Fe3 H12 Sr4 (Im-3m) was studied in ML-DFT (PBEsol), where its formation enthalpy equals -0.4 eV atom⁻¹.
Within ML-DFT (r2SCAN), Hf1 Sn2 (P6/mmm) is found to have an electrical resistivity at 300 K of 23 μΩ cm.
Hf1 Ir1 Ni6 Rh6 V4 (Pmm2) was studied in ML-DFT (r2SCAN), where its plasma frequency ωp equals 2.7 eV.
Within ML-DFT (r2SCAN), Bi2 Ir2 O7 (Fd-3m) is found to have a shear modulus of 90 GPa.
Within ML-r²SCAN+rVV10, amorphous Hf82Ti18 oxide (remark: a learned potential made the glass) is found to have a density of 8.6 g/cm3.
Within ML-r²SCAN+rVV10, Dy3 K4 Nd1 Te8(01-18) surface (R-3m) is found to have a surface energy of 0.4 J/m².
The (001) surface of CaMgCu (Pnma) was studied in an ML model of the study of adsorption in HSE06+D4 (starting from r²SCAN's structures), where its S adsorption energy (HSE06+D4) equals -2.9 eV.
Within an ML model of a dielectric-dependent hybrid+SOC, β-Al0.75Ga1.25O3/β-Al0.5In0.25Ga1.25O3 on β-Al0.75In0.25GaO3(010) (remark: this method failed a lab check) is found to have a conduction band offset ΔEc (positive if lower in β-Al0.75Ga1.25O3) of -0.6 eV.
Sc1 Y3 Zn1 (Cmcm) was studied in ML-DFT (r2SCAN), where its bulk elastic modulus equals 49 GPa.
monazite-type SrSeO4 (T = 300 K) was studied in ML-DFT (r2SCAN), where its lattice thermal conductivity κl in the absence of isotopic disorder equals 1.5 W/m-K.
Within ML-DFT (r2SCAN), Mg2 Mn3 W15 (Cm) is found to have a plasma frequency ωp of 2.6 eV.
Sr3SnO(110) on a CaTiO3(010) substrate was studied in ML-r²SCAN+rVV10 (remark: this method failed a lab check), where its work of separation equals 1.4 J/m².
A dilute Pt solute in alpha-Cr was studied in ML-DFT (r2SCAN), where its solution enthalpy referenced to the pure solute element equals -0.2 eV.
Within ML-DFT (r2SCAN), Hf1 O4 Zn2(110) surface (Cmmm) (from the bulk band edges) is found to have an ionization potential (IP) of 6.2 eV.
Within ML-DFT (r2SCAN), amorphous silicon tantalum oxynitride (Si0.7Ta0.3O1.617N0.355) (remark: a learned potential made the glass) is found to have an energy of formation (E_form) of -2.5 eV atom⁻¹.
amorphous Si66Cr23Al11 oxide was studied in ML-r²SCAN+rVV10 (remark: a learned potential made the glass), where its formation energy relative to the pure elements equals -2.8 eV atom⁻¹.
Within ML-r²SCAN+rVV10, Cu1 Ga1 Mg1 Se3 (Cm) (remark: without LO-TO splitting) is found to have a highest-frequency Γ mode without LO–TO splitting of 318 1/cm.
Within ML-DFT (r2SCAN), a dilute Mn solute in face-centered cubic Os is found to have a solution enthalpy referenced to the pure solute element of 0.1 eV.
Within ML-r²SCAN+rVV10, WB2(0001) on a NiB(010) substrate (remark: this method failed a lab check) is found to have a work of separation of 4.5 J/m².
the BaSO4(001)–Ba(110) interface was studied in ML-r²SCAN+rVV10 with HSE06 band edges, where its n-type Schottky barrier equals 1.8 eV.
Within ML-r²SCAN with HSE06's shift, amorphous Hf0.74Lu0.11Si0.11Ta0.04O1.96 (remark: a learned potential made the glass; this method failed a lab check) is found to have a predicted Eg (Tauc) of 5.4 eV.
a-Hf0.6Y0.4O1.1N0.47 on 4H-SiC was studied in ML-r²SCAN with hybrid band edges (remark: a learned potential made the glass; this method failed a lab check), where its electron tunneling barrier equals 0.1 eV.
Al1 H8 K1 N4 (C222_1) was studied in ML-DFT (r2SCAN), where its bulk elastic modulus equals 19 GPa.
Co5PdPt6 (Cmmm) was studied in ML-DFT (r2SCAN), where its predicted band-gap energy equals 0.0 eV.